These calculated values have been blurred a little, so none is exact

When S migration by the vacancy mechanism in GeO2 (P3121) (α-quartz, on O's site, paired with a vacancy of O, charge 0) is calculated with approximate HSE06 (remark: The program warned of excitonic_instability at the lowest form or on the highest hop, so an electronic state may not be the lowest; At the highest saddle the closed shell isn't the lowest electronic state), the barrier to migration in the [0 0 1] direction is 4.37 eV.
We ran approximate r²SCAN on O migration by the interstitial mechanism in AlAs (F-43m) (zinc-blende, charge 0) (remark: The program warned of excitonic_instability at the lowest form or on the highest hop, so an electronic state may not be the lowest) and found that its migration energy (E_m) for three-dimensional transport is 1.55 eV.